A fitted model's guesses for possibly hypothetical materials (not calculations)

| Formula | Space group | System | Theory | Remark | Result |
|---|---|---|---|---|---|
| MnSb<sub>12</sub>S<sub>20</sub> | I23 | - | ML-r2SCAN, averaged at 300 K, over all directions | - | average hole effective mass 2.19 m0 |
| Cu2NiSe2 | Ibam | - | ML-r²SCAN | - | estimated electronic band gap 0.00 eV |
| Ba<sub>5</sub>(AsO<sub>4</sub>)<sub>3</sub>Br | P6<sub>3</sub>/m | - | ML-r²SCAN | - | bulk modulus 58 GPa |
| Pr<sub>2</sub>Ti<sub>2</sub>Ga<sub>6</sub>NiIr | Pmm2 | - | ML-r²SCAN | - | E<sub>form</sub> -0.67 eV/atom |
| La<sub>2</sub>Nd<sub>2</sub>Se<sub>3</sub>S<sub>3</sub> | P-3m1 | - | ML-r²SCAN | - | Tr(κ<sub>L</sub>)/3 of the isotopically pure material at room temperature (BTE, r2SCAN functional) 2.50 W m-1 K-1 |
| InGaTe<sub>3</sub> | Pmn2<sub>1</sub> | - | ML-r2SCAN and r2SCAN+rVV10 | - | static k value 12.4 |
| HoScB<sub>4</sub> | P6/mmm | - | ML-r²SCAN | - | electrical resistivity at 300 K 11.5 uOhm cm |
| C<sub>7</sub>H<sub>6</sub>Cl<sub>4</sub>N<sub>2</sub>O<sub>2</sub>(0 1 0) surface | Cc | - | ML-r2SCAN+U+rVV10 | - | ionization potential 6.07 eV |
| Sr<sub>3</sub>O<sub>2</sub>F<sub>2</sub> | R-3m | T/K = 300 | ML-r²SCAN | - | monoisotopic lattice thermal conductivity 5.0 W m-1 K-1 |
| YNiSb | F-43m | Al on Sb's site | ML-HSE06 | further charges may be stable | (0/−1) thermodynamic transition level above the valence band edge 0.05 eV |
| AlSiTe<sub>3</sub> homobilayer | - | - | ML-r2SCAN+rVV10 | this method failed a lab check | work of adhesion (W<sub>ad</sub>) 0.246 J/m² |
| Cs<sub>2</sub>AgF<sub>6</sub> | I4/mmm | Pd<sub>F</sub> center, at the allowed chemical potentials that minimize its formation energy | ML-r2SCAN with HSE06 band edges | further charges may be stable | defect formation enthalpy with the Fermi energy at midgap 2.22 eV |
| AlN/Cd<sub>0.0625</sub>Zn<sub>0.9375</sub>O interface grown on ZnO(10−10) | - | - | ML-HSE06+SOC | this method failed a lab check | conduction band discontinuity ΔE<sub>c</sub> (positive if higher in Cd<sub>0.0625</sub>Zn<sub>0.9375</sub>O) -1.53 eV |
| 1L-GaS/AuIn<sub>2</sub>(111) | - | - | ML-r2SCAN+rVV10 with HSE06 band edges | this method failed a lab check | barrier height Φ<sub>Bn</sub> 0.60 eV |
| 6H-SiC(0001) covered by TiNi | - | - | ML-r²SCAN | - | γ<sub>int</sub> 1.15 J/m² |
| K<sub>2</sub>Ni<sub>2</sub>Si<sub>2</sub>O<sub>7</sub> | C2/c | - | ML-r²SCAN | - | ε<sub>∞</sub> (r2SCAN) 2.86 |